Surrogate-model predictions

| compound | method | remark | work of separation [J/m²] |
|---|---|---|---|
| SrNbO$_3$(010) on Rb$_2$Se$_3$(010) | ML-predicted r2SCAN+rVV10 | this method failed a lab check: work of separation | 1.1 |
| P63/mmc Nd(0001) on Fm-3m La(100) | ML-predicted r2SCAN+rVV10 | - | 1.7 |
| Pbcn W2C(101) on I4/mmm Ba2ZnN2(101) | ML-predicted r2SCAN+rVV10 | this method failed a lab check: work of separation | 2.5 |
| HgCdO$_2$(100) on SnO$_2$(110) | ML-predicted r2SCAN+rVV10 | - | 1 |
| Pm(0001) on LaRu$_2$(111) | ML-predicted r2SCAN+rVV10 | - | 2.5 |
| Pnma SrSnO3(001) on Pm-3m KMgH3(110) | ML-predicted r2SCAN+rVV10 | - | 2.3 |
| Hf$_5$Te$_4$(110) on LaMg$_3$(100) | ML-predicted r2SCAN+rVV10 | - | 1.2 |
| Ti(10$\bar{1}$1) on Ta$_2$O$_5$(110) | ML-predicted r2SCAN+rVV10 | this method failed a lab check: work of separation | 3.1 |
| IrGe$_4$(10$\bar{1}$0) on Ta$_2$Ni(101) | ML-predicted r2SCAN+rVV10 | - | 4.3 |
| LaFeO$_3$(100) on tetragonal BaTiO$_3$(110) | ML-predicted r2SCAN+rVV10 | - | 2.9 |
| Ti$_2$GaC(0001) on LaCuO$_3$(11$\bar{2}$0) | ML-predicted r2SCAN+rVV10 | - | 7.5 |
| interface between Ce(001) and graphite-type C(0001) | ML-predicted r2SCAN+rVV10 | this method failed its lab check | 0.8 |
| c-BN(110) on cubic CuI(110) | ML-predicted r2SCAN+rVV10 | - | 0.4 |
| ZrGe(110) on NbAs(103) | ML-predicted r2SCAN+rVV10 | - | 2.2 |
| HfMo$_2$(110) on LuIr$_2$(100) | ML-predicted r2SCAN+rVV10 | - | 4.8 |
| Sr$_3$Sn$_2$O$_7$(100) on SiSe$_2$(110) | ML-predicted r2SCAN+rVV10 | - | 0.3 |